However they are worded, all statements below give machine-learned estimates of the named method's results, not calculations or measurements. Some random noise has been added.

The pairwise binding energy that estimated HSE06 assigns to a defect pair in ML MoTe2 with an added Au atom on top of the layer next to the Ti_Te substitutional defect (remark: all defects neutral) is about 2.03 eV.
As for a complex of an Ag interstitial and a C interstitial in rhombohedral lanthanum aluminate, the binding energy (positive if they attract) (between neutral defects) with estimated HSE06 comes out at 2.9 eV.
Using estimated HSE06, we find that the Eb (positive if bound) for neutral pair from neutral constituents for a pair made of a B interstitial and a missing As atom (B_i–v_As) in zinc-blende aluminum arsenide (F-43m) is 4.4 eV.
At the estimated HSE06 level, the complex binding energy (energy cost of separating the pair) for neutral pair from neutral constituents for Br on O's site next to C on O's site in bixbyite In2O3 (Ia-3) is 0.93 eV.
For Sc on Si's site next to interstitial N in α-quartz SiO2 (P3221), the estimated HSE06 binding energy Eb (positive if bound) for neutral defects is 1.7 eV.
For a system consisting of the Al_Si-S_i complex in hafnon (hafnium orthosilicate), the estimated HSE06 pair binding energy (positive = bound) for neutral defects is about 1.39 eV.
Our estimated HSE06 estimate of the binding energy (positive if they attract) (between neutral defects) for an As dopant on a Ga site neighboring a Ga monovacancy (As(Ga)–V(Ga)) in InGaZnO4 (P2/m, no. 10, an ordered alloy) is about 4.8 eV.
Based on estimated HSE06, the neutral binding energy (referenced to the two isolated neutral defects, positive if pairing is favoured) for the product of one Sc atom adsorbed on the sheet falling into a vacancy left by a missing S atom in ML MoS2 is estimated at 2.9 eV.
The table lists the estimated HSE06 pairing energy (positive if bound) for neutral pair from neutral constituents for In on Ti's site next to N on O's site in anatase TiO2 (I41/amd) as 0.18 eV.
